These calculated values have been blurred a little, so none is exact

* monoclinic Ga2O3, complex of the O_i defect and Sn substituting for Ga at nearest-neighbour separation: approximate HSE06 association energy for Sn_Ga(+1) + O_i(-2) → Sn_Ga–O_i(-1) 1.37 eV
* α-Al2O3 [R-3c], Ca_Al-V_Al pair: approximate HSE06 (remark: Ca_Al–v_Al(+2) can rearrange into a lower defect; the host may rearrange around Ca_Al–v_Al(+2); Ca_Al–v_Al can rearrange into a lower defect; v_Al(+2) can rearrange into a lower defect; the host may rearrange around v_Al(+2); v_Al can rearrange into a lower defect) binding energy for Ca_Al(0) + v_Al(+2) → Ca_Al–v_Al(+2) 1.61 eV
* 3C-SiC, substitutional P on the Si sublattice paired with a H atom at an interstitial site: approximate HSE06 equilibrium binding energy at mid-gap -0.48 eV
* rutile GeO2, F at an O site paired with a Ge vacancy: approximate HSE06 (remark: the host may rearrange around F_O–v_Ge(0); F_O–v_Ge can rearrange into a lower defect; v_Ge(0) can rearrange into a lower defect; the host may rearrange around v_Ge(0); v_Ge can rearrange into a lower defect) charge-neutral pair binding energy 3.96 eV
* zinc-blende GaP [F-43m], Mg substituting for Ga and O occupying one P site on neighbouring sites: approximate HSE06 association energy for Mg_Ga(-1) + O_P(0) → Mg_Ga–O_P(-1) 0.82 eV
* InGaZnO4 [P2/m], Sn on the Ga site next to Zn at a Ga site, an ordered alloy: approximate HSE06 neutral complex dissociation energy 3.43 eV
* orthorhombic Si2N2O, B_Si-H_i complex: approximate HSE06 E_B (neutral) 4.61 eV
* monoclinic HfO2, In-on-Hf substitution next to substitutional Ca on the Hf site: approximate HSE06 (remark: the host may rearrange around Ca_Hf–In_Hf(0); the host may rearrange around Ca_Hf(0)) binding energy of the neutral pair 0.93 eV
* rock-salt MgO, substitutional Al on the Mg site adjacent to N occupying one O site: approximate HSE06 energy gain upon Al_Mg(+1) + N_O(+1) → Al_Mg–N_O(+2) -0.46 eV
* monoclinic ZrO2, Sc atom occupying a Zr site beside a La_Zr substitution: approximate HSE06 binding energy of the complex formed via La_Zr(-1) + Sc_Zr(-1) → La_Zr–Sc_Zr(-2) -0.8 eV
* wurtzite GaN [P63mc], Li in place of one Ga atom next to S on the N site: approximate HSE06 binding energy of the pair in charge state 0 1.21 eV
* silicon, P on Si's site next to interstitial H: approximate HSE06 binding energy (positive if they attract) (between neutral defects) 1.51 eV